Estimates, from a fitted model

For each compound: ML-estimated highest zone-center phonon frequency [cm-1]; ML-estimated Debye temperature [K]; ML-estimated atomic volume Ω [Å³]; ML-estimated thermal conductivity [W/(m K)]
K<sub>2</sub>MgMn<sub>3</sub>Mo<sub>2</sub>O<sub>14</sub>, 895 373 14.25 2.21
BeGeP<sub>2</sub>, 602 554 17.40 56
Ta<sub>2</sub>Ti<sub>2</sub>B<sub>3</sub>, 721 591 11.80 48.8
GdAgTe2, 155 178 29.2 0.88
PrGa0.5Fe0.5O3, 680 471 11.88 4.14
HoBiSe<sub>2</sub>O<sub>0.14</sub>F<sub>0.86</sub>, 350 193 23.0 1.08
GeP<sub>2</sub>Se<sub>14</sub>Te<sub>4</sub>, 413 162 28.6 0.71
Zn(CS)<sub>2</sub>, 1577 258 18.21 3.03